compound; symmetry; case; functional; remark; result
CaAg(001)/InP(110); -; -; ML-r2SCAN+rVV10; this method failed a lab check; separation work 1.6 J/m^2
monolayer SnS on a NbN(100) electrode; -; -; ML-r2SCAN+rVV10 with HSE06 band edges; this method failed a lab check; n-type SBH 0.5 eV
P6/mmm TaB2(10-11) on R-3c Al2O3(0001), fit 3; -; -; ML-r2SCAN+rVV10 with HSE06 band edges; this method failed a lab check; n-type SBH 4.7 eV
Zn4P6N12Se; I-43m; point defect V_N[0], N-rich; ML-DFT-r2SCAN; -; defect formation energy 4.0 eV
ZnSe1−xTex (x = 0.125)–Si1−xSnx (x = 0.0625) heterointerface, (001) orientation, at the in-plane lattice constant of In0.375Ga0.625As; -; -; ML-HSE06 + spin-orbit coupling; this method failed a lab check; ΔE_v (ZnSe0.875Te0.125 relative to Si0.9375Sn0.0625) -0.7 eV
CaSnN2; P212121; (001) surface; ML-r2SCAN+U; -; specific surface energy 1.4 J/m^2
SrAl3ZnAsF10; P-1; -; ML-DFT-r2SCAN; -; average electron effective mass 0.6 mₑ
BiGeSe4; P21212; temperature: 300; ML-r2SCAN+rVV10; -; average lattice thermal conductivity κ_L at 300 K without isotope scattering (Boltzmann transport equation, r2SCAN) 0.7 W/m-K
LuTiAl4Si2CO; I-4m2; -; ML-DFT-r2SCAN; -; formation energy per atom -0.9 eV/atom
a-Zr0.9Sc0.1O1.95–InAs interface; -; -; ML-r2SCAN with hybrid band edges; "a learned potential made the glass; this method failed a lab check"; conduction band offset (Zr0.9Sc0.1O1.95 minus InAs) 2.9 eV
Se6H6Na2O6; C2/m; -; ML-r2SCAN+rVV10; without LO-TO splitting; top zone-centre optical mode 3609 1/cm
beta-bismuth tantalate; -; point defect V_Bi[0], Bi-rich; ML-DFT-r2SCAN; -; defect formation energy 6.2 eV
platinum(II) sulfate; C2/c; point defect O_i; ML-r2SCAN with HSE06 band edges; further charges may be stable; (0/-1) CTL above the VBM 1.7 eV
Ba7Sr8CaIn16Se40; P21/c; -; ML-DFT-r2SCAN; -; shear modulus of elasticity 18 GPa
Mg4Zn6In3Pd30Pt2; Pmm2; -; ML-DFT-r2SCAN; -; plasma energy 3.7 eV
a-Ba0.6Ca0.4O1.4–4H-SiC interface; -; -; ML-r2SCAN with hybrid band edges; "a learned potential made the glass; this method failed a lab check"; conduction band offset (Ba0.6Ca0.4O1.4 minus 4H-SiC) -0.4 eV
In31VN32; Pm-3m; -; ML-DFT-r2SCAN; -; K_0 184 GPa
a-Si29.1Mg5.7Ca5.7O39.3N20.2; -; -; an ML model of a learned potential; -; mass density 2.8 g cm⁻³
PbInS; P21/c; -; ML-DFT-r2SCAN; -; shear modulus of elasticity 14 GPa
lead monoxide; Pnnm; -; ML-PBEsol+U; -; static dielectric constant 29
Si2Ag2Hg3Se7S; Cm; -; ML-r2SCAN and r2SCAN+rVV10; -; optical dielectric constant 8
RbBaSbO4; P212121; -; ML-DFT-HSE06; -; optical dielectric constant 3.0
4H-SiC(000-1) covered by VPd2; -; -; ML-r2SCAN with HSE06 band edges; this method failed a lab check; n-type SBH 1.2 eV
(11-2)-oriented Yb3AuO6 surface; P-1; from the bulk band edges; ML-DFT-r2SCAN; -; E_vac − E_VBM 5.9 eV